Every entry in this file is a machine-learned estimate of what the listed functional would return, not a calculated or measured result. Some random noise has been added.

If surrogate HSE06 is used for the MgSb3V cluster in Si (Fd-3m) (remark: all defects neutral), the resulting total vacancy-dopant binding energy is 7.4 eV.
Surrogate r2SCAN+rVV10 predicts the separation energy per unit area (after relaxation, impurity kept on the side that minimizes the energy) for the Bi(0001)-on-anti-rutile-type Ti2N(101) interface carrying Cl at a dose of 4.4e14 cm^-2 (remark: this method has passed no lab check, and failed one on pairs that react) to be 0.35 J/m².
The surrogate r2SCAN+rVV10 number for the work of separation of the NiAl(110)/VSi-ended V3Si(001) (A15 structure) junction incorporating an amount of P equivalent to 1/2 ML (remark: this method has passed no lab check, and failed one on pairs that react) is 1.9 J/m2.
The pair binding energy that surrogate HSE06 assigns to substitutional Au on the Ti site directly beside a single Sr vacancy in tetragonal SrTiO3 (remark: all defects neutral) is -0.3 eV.
The value we adopt for the surrogate r2SCAN solute segregation energy (energy with the dopant at its preferred interface site less that with it in the semiconductor) of interstitial Ru located at the SiGe(110)/VIr3 boundary (remark: an idealized interface) is -1.3 eV.
As for a single Hf interstitial at the buried interface of Os-covered Si(001) (remark: an idealized interface), the interface segregation energy (referenced to the dopant inside the semiconductor, negative if the best interface site attracts it) with surrogate r2SCAN comes out at -3.17 eV.
The surrogate r2SCAN prediction for the solute segregation energy (energy with the dopant at its preferred interface site less that with it in the semiconductor) of an interface between Gd5Si3 and Ge(111) containing a single N atom replacing Ge (remark: an idealized interface) is -4.1 eV.
